Estimates for ideal, clean interfaces

estimated r2SCAN+rVV10 gives LaGa2 (0001) (P6/mmm) deposited on LaNi2 (111) (Fd-3m) an interfacial work of separation of 2.29 J/m^2.